Formula	Theory	Remark	Estimated band gap (tail states included) [eV]
magnesium silicon tantalum oxide glass (Mg₀.₅Si₀.₄₅Ta₀.₀₅O₁.₅₂₅)	ML-r²SCAN	a learned potential made the glass	4.26
YSiMgON glass (20.1 at.% Y, 12.4 at.% Si, 7.6 at.% Mg, 54.5 at.% O and 5.4 at.% N)	ML-HSE06	a learned potential made the glass	4.64